# Output of a DFT surrogate for real and hypothetical materials (not simulated directly)

Compound & Space group & Case & Theory & Result \\
\hline
CaIrF$_{6}$ & C2/m & - & ML-r²SCAN+rVV10 shifted to the HSE06 gap & optical birefringence (λ → ∞) 0.06 \\
SrAg(CaF$_{4}$)F$_{2}$ & P1 & - & ML-r²SCAN+rVV10 & lower limit of lattice thermal conductivity 0.9 W/(m·K) \\
Co$_{3}$Ni$_{3}$Cu & R-3m & - & ML-r2SCAN & mean atomic volume 11 Å³ per atom \\
Mn$_{4}$Be$_{3}$CdCu$_{8}$S$_{16}$ & C2 & - & ML-r2SCAN & light transmittance τ$_{v}$ of a 10 nm layer 83 % \\
RbAsS6 & Pmn21 & - & ML-r²SCAN+rVV10 shifted to the HSE06 gap & E$_{onset}$ (direct absorption, α = 1/μm) 2.9 eV \\
Ba4Sr2Si3Ge6 & I-42d & - & ML-r2SCAN & transverse acoustic velocity 2.3 km/s \\
CoNi$_{2}$Sn$_{4}$ & I4/mmm & - & ML-r2SCAN & electronic DOS at the Fermi energy 0.41 per eV per atom \\
MgAuIr2B & P4/mmm & - & ML-r2SCAN & bare intraband plasma frequency ħω_p 2.6 eV \\
VNbCoAgZnSi & P1 & - & ML-r2SCAN & ferromagnetic stabilization energy relative to the lowest competing magnetic order -20 meV per magnetic atom \\
LaCu2Ge2 & P4/nmm & - & ML-r2SCAN & light transmittance τ$_{v}$ of a 10 nm layer 26 % \\
MgIr$_{5}$Pd$_{6}$ & R-3m & - & ML-r2SCAN & ratio of absorption cross-section to particle volume for a small sphere suspended in water at wavelengths of 700 to 1350 nm 2.1 μm²/μm³ \\
Cr(110) coating on LiF(110) (rock salt type) & - & - & ML-r²SCAN+rVV10 & equilibrium interfacial distance d$_{0}$ 2.3 angstrom \\
NaLiTcBr6 & P-31c & - & ML-r²SCAN+rVV10 shifted to the HSE06 gap & direct-transition absorption coefficient α(589 nm) 0 per μm \\
Rb7Cu2SiSe21N21O11 & P1 & - & ML-HSE06 & predicted direct gap E$_{g}$^dir 1.7 eV \\
YPtRu$_{2}$B$_{2}$ & Cmmm & - & ML-r2SCAN & imaginary dielectric function ε$_{2}$ (interband only) at 1.5 eV 21 \\
Ba5Ni4Au & P4/mmm & - & ML-r2SCAN & wavelength at the reflectance minimum 535 nm \\
Cs$_{2}$GeI$_{2}$Cl$_{4}$ & I4/mmm & - & ML-r²SCAN+U shifted to the HSE06 gap & direct-transition absorption coefficient α(589 nm) 2 per μm \\
Ti$_{3}$Fe$_{2}$ & I4/mmm & - & ML-r2SCAN & R(450 nm) 58 % \\
Na3BiSe4 & I-43m & - & ML-r²SCAN+rVV10 & density ρ 5.0 g/cm3 \\
Sr$_{2}$Nb$_{2}$O$_{5}$ & P-1 & - & ML-r2SCAN & mean atomic volume 14 Å³ per atom \\
Mn$_{8}$In$_{2}$Fe$_{8}$O$_{27}$ & P2$_{1}$ & - & ML-r²SCAN+U & predicted direct gap E$_{g}$^dir 1.2 eV \\
Ru$_{3}$Te$_{5}$ & Cm & - & ML-r2SCAN & lowest plasmon energy 19 eV \\
BaMg$_{2}$P$_{2}$ & Pna2$_{1}$ & - & ML-r²SCAN+rVV10 & energy separation between the two lowest conduction bands 0.3 eV \\
SrSiBi$_{2}$S$_{2}$O$_{5}$ & Cm & at 300 K & ML-r2SCAN & median heat-carrier lifetime 7 ps \\